Surrogate-model predictions

monoclinic HfO2, nearest-neighbor pair of Ti substituting for Hf and Fe in place of one Hf atom | estimated HSE06 (remark: shallow levels aren't counted) | ε(-2/-3) above the valence band maximum 4.26 eV